Estimates for ideal, clean interfaces

crystal & theory & remark & result \\
\hline
I-4 ZnAl2Se4(100) on I-42d ZnSiAs2(100) & ML-estimated r2SCAN+rVV10 & - & work of separation per unit area 0.83 J/m² \\
Ni(111) on BN(0001) (layered boron nitride structure) & ML-estimated r2SCAN+rVV10 & this method failed its lab check & interface separation energy 0.39 J/m² \\
CuS(0001) [P6$_3$/mmc] covered by W(100) [Im-3m] & ML-estimated r2SCAN+rVV10 & - & work of separation per unit area 3.96 J/m² \\
Fm-3m BaO(100) on I4/mmm Pr2O2Te(101) & ML-estimated r2SCAN+rVV10 & - & work of separation per unit area 0.9 J/m² \\
P63/mmc AuSn(10-10) on P4/mmm CuAu(001) & ML-estimated r2SCAN+rVV10 & - & work of separation per unit area 2.25 J/m² \\
PrHg(100) [Pm-3m] covered by TbHg(110) [Pm-3m] & ML-estimated r2SCAN+rVV10 & - & work of separation per unit area 2.4 J/m² \\
ZrSi$_2$(021) [Cmcm] covered by NbAs$_2$(001) [C2/m] & ML-estimated r2SCAN+rVV10 & - & work of separation per unit area 2.64 J/m² \\
HfPdSn(100) [F-43m] covered by NdSb(100) [Fm-3m] & ML-estimated r2SCAN+rVV10 & this method failed a lab check: work of separation & work of separation per unit area 2 J/m² \\
In(101)/TiSi$_2$(010) (C49 structure) interface & ML-estimated r2SCAN+rVV10 & this method has passed no lab check, and failed one on pairs that react & interface separation energy 1.63 J/m² \\
Fm-3m Rb2PtCl6(111) on P-3m1 PtS2(0001) & ML-estimated r2SCAN+rVV10 & - & work of separation per unit area 0.28 J/m² \\
LaN(100) [Fm-3m] covered by Bi$_2$Ru$_2$O$_7$(100) [Fd-3m] & ML-estimated r2SCAN+rVV10 & this method failed a lab check: work of separation & work of separation per unit area 1.92 J/m² \\
LaOCl(001) [P4/nmm] covered by Cu(111) [Fm-3m] & ML-estimated r2SCAN+rVV10 & this method failed a lab check: work of separation & work of separation per unit area 0.44 J/m² \\
Pnma Ni2Ge(100) on Fd-3m YRh2(100) & ML-estimated r2SCAN+rVV10 & - & work of separation per unit area 3.19 J/m² \\
I-42m Cu2ZnSiTe4(110) on P42/mnm CoF2(101) & ML-estimated r2SCAN+rVV10 & - & work of separation per unit area 0.46 J/m² \\
PtAl(110) [P2$_1$3] covered by Sc$_5$Si$_3$(10-10) [P6$_3$/mcm] & ML-estimated r2SCAN+rVV10 & - & work of separation per unit area 3.25 J/m² \\
LaOF(100) [P4/nmm] covered by Ta(110) [Im-3m] & ML-estimated r2SCAN+rVV10 & this method failed a lab check: work of separation & work of separation per unit area 1.38 J/m² \\
Re(10-11) [P6$_3$/mmc] covered by V(110) [Im-3m] & ML-estimated r2SCAN+rVV10 & - & work of separation per unit area 6.32 J/m² \\
CuAl$_2$(101) [I4/mcm] covered by La(100) [Fm-3m] & ML-estimated r2SCAN+rVV10 & - & work of separation per unit area 2.51 J/m² \\
Pnma TiB(210) on Im-3m Na(100) & ML-estimated r2SCAN+rVV10 & - & work of separation per unit area 1.05 J/m² \\
NbIr(101) [P4/mmm] covered by Y$_5$Si$_3$(10-10) [P6$_3$/mcm] & ML-estimated r2SCAN+rVV10 & - & work of separation per unit area 3.42 J/m² \\
R-3m RbLaO2(0001) on Fm-3m Na2S(110) & ML-estimated r2SCAN+rVV10 & - & work of separation per unit area 0.18 J/m² \\
BaAgSb(0001) [P6$_3$/mmc] covered by MoP(10-11) [P-6m2] & ML-estimated r2SCAN+rVV10 & this method failed a lab check: work of separation & work of separation per unit area 0.79 J/m² \\
LaSF(001) [P4/nmm] covered by Al$_2$O$_3$(100) [C2/m] & ML-estimated r2SCAN+rVV10 & - & work of separation per unit area 0.36 J/m² \\
NaCl(100) [Fm-3m] covered by Zr(0001) [P6$_3$/mmc] & ML-estimated r2SCAN+rVV10 & this method failed a lab check: work of separation & work of separation per unit area 0.48 J/m² \\